Surrogate-model predictions

4H-SiC (P63mc), Ga on C's site next to interstitial Ni by ML-HSE06 => pairing energy for Ga_C (q = 0) + Niᵢ (q = 0) ⇌ (Ga_C–Niᵢ) (q = 0) (positive if bound) 1.13 eV
monoclinic hafnium(IV) oxide (P2₁/c), Hᵢ–Ti_Hf by ML-predicted HSE06 => pairing energy for Ti_Hf (q = -1) + Hᵢ (q = -1) ⇌ (Ti_Hf–Hᵢ) (q = -2) (positive if bound) -0.1 eV